Learned estimates of DFT results for possibly hypothetical materials (not simulated directly)

| compound | symmetry | functional | result |
|---|---|---|---|
| Mn2Ru9As | P4/mmm | ML-r2SCAN | plasma frequency 3.8 eV |
| Y4GeSb2 | I-42d | ML-r2SCAN+rVV10 | plasma frequency 1.8 eV |
| LiLaMg2 | P222 | ML-r2SCAN | plasma frequency 2.2 eV |
| Ag5Ga2Si | I4/mcm | ML-r2SCAN | plasma frequency 5.5 eV |
| Ti2AlZnAg4 | P63/mmc | ML-r2SCAN | plasma frequency 3.1 eV |
| Ba4La2Al6Rh3Au12 | Cmmm | ML-r2SCAN | plasma frequency 3.2 eV |
| Mn3NiRh2As3 | Amm2 | ML-r2SCAN | plasma frequency 2.5 eV |
| CeMn4Al8 | Imm2 | ML-r2SCAN | plasma frequency 2.0 eV |
| Zn4CuNi3Sn4 | P4/nmm | ML-r2SCAN | plasma energy in r2SCAN 6.3 eV |
| Cs2Pt3Ge3 | Cmcm | ML-r2SCAN | plasma frequency 2.9 eV |
| Ca4MgMn2Pd | R-3m | ML-r2SCAN | plasma frequency 3.0 eV |
| Nb4Si3 | P21/c | ML-r2SCAN | plasma frequency 2.9 eV |